Neural-network predictions for possibly hypothetical materials (not calculations).

ML-r2SCAN run on Cs2TaAgSe2S2 in No. 70 finished: electron effective mass = 2.39 electron masses
ML-r2SCAN with HSE06's shift run on amorphous Fe62La30Zn8 oxide (remark: a learned potential made the glass; this method failed a lab check) finished: predicted Tauc gap = 4.13 eV
ML-HSE06 run on Cu2HgBaTe4 in No. 7 finished: predicted band gap = 0.00 eV
ML-r2SCAN+rVV10 run on BaCaGaGeN in No. 11, at 300 K finished: isotopically pure lattice thermal conductivity = 3.5 W/(m K)